Surrogate-model predictions

Task: estimate the estimated r2SCAN+rVV10 result for Cmcm ScGe₂ (021) on P6₃/mmc BaAgSb (0001) (remark: this method failed a lab check: work of separation).
Answer: work of separation (WoS) 0.78 J/m²

Task: estimate the estimated r2SCAN+rVV10 result for Pnnm InS (100) on Amm2 BaTiO₃ (010).
Answer: work of separation (WoS) 0.6 J/m²

Task: estimate the estimated r2SCAN+rVV10 result for R-3m RbHoS2(0001) on Fd-3m CoAl2O4(100).
Answer: work of separation (WoS) 0.5 J/m²

Task: estimate the estimated r2SCAN+rVV10 result for I4/mcm Ir3Si(110) on Pm-3m CuAu3(110).
Answer: work of separation (WoS) 3.61 J/m²

Q: What does estimated r2SCAN+rVV10 give for R-3 CaMgC2O6(10-14) on R-3 BaSnF6(01-12)?
A: The work of separation (WoS) is 0.84 J/m².

Q: What does estimated r2SCAN+rVV10 give for Pnma TiB (001) on P3₁21 Te (101̄0) (remark: this method failed a lab check: work of separation)?
A: The work of separation (WoS) is 2.39 J/m².

Q: What does estimated r2SCAN+rVV10 give for P6̄m2 TaN (101̄0) on I4̄2d CuAlTe₂ (001) (remark: this method failed a lab check: work of separation)?
A: The work of separation (WoS) is 0.38 J/m².

Q: What does estimated r2SCAN+rVV10 give for Fm3̄m NdSb (100) on Cmcm Pd₃Te₂ (010)?
A: The work of separation (WoS) is 1.39 J/m².

Task: estimate the estimated r2SCAN+rVV10 result for P6₃/mmc CrSb (101̄0) on P6₃/mmc Ru (101̄0).
Answer: work of separation (WoS) 3.66 J/m²

Q: What does estimated r2SCAN+rVV10 give for Pm-3m YZn(100) on Im-3m Nb(100)?
A: The work of separation (WoS) is 3.29 J/m².

Task: estimate the estimated r2SCAN+rVV10 result for P6/mmm ThNi₂ (0001) on Pm3̄m SrTiO₃ (110) (remark: this method failed a lab check: work of separation).
Answer: work of separation (WoS) 1.82 J/m²

Q: What does estimated r2SCAN+rVV10 give for P6222 TaGe2(10-11) on P63/mmc Mo2GaC(0001)?
A: The work of separation (WoS) is 4.21 J/m².

Q: What does estimated r2SCAN+rVV10 give for Pm-3m FeRh(100) on R3m GeTe(11-20) (remark: this method failed a lab check: work of separation)?
A: The work of separation (WoS) is 2.4 J/m².

Q: What does estimated r2SCAN+rVV10 give for Fd3̄m LaMg₂ (111) on Fm3̄m La (110)?
A: The work of separation (WoS) is 1.92 J/m².

Task: estimate the estimated r2SCAN+rVV10 result for Cmcm Nb₂B₃ (010) on F4̄3m CdSe (110) (remark: this method failed a lab check: work of separation).
Answer: work of separation (WoS) 2.09 J/m²

Q: What does estimated r2SCAN+rVV10 give for C2/m In₂Si₂O₇ (110) on I4̄2d CuGaSe₂ (101)?
A: The work of separation (WoS) is 0.62 J/m².